Rough figures, taken from calculations and perturbed at random

Within approximate HSE06, a defect pair of an aluminum-on-titanium substitution and a nitrogen-on-oxygen substitution (AlTi–NO) in anatase O2Ti is found to have a pair binding energy (energy released on pairing) for Al_Ti′ + N_O′ -> (Al_Ti-N_O)′′ of -0.94 eV.

Within approximate r²SCAN, vacancy-assisted diffusion of substitutional tantalum on niobium sites in Nb is found to have a migration barrier in all three dimensions of 0.87 eV.

A defect pair of a gallium-on-indium substitution and a gallium-on-indium substitution (GaIn–GaIn) in cubic In2O3 was studied in approximate HSE06, where its pair binding energy (energy released on pairing) for Ga_In^{×} + Ga_In^{•} -> (Ga_In-Ga_In)^{•} equals 0.35 eV.

A defect pair of a silicon-on-aluminum substitution and the nitrogen vacancy (SiAl–VN) in AlN (aluminum nitride) was studied in approximate HSE06, where its donor level (+1/0) above Ev equals 4.11 eV.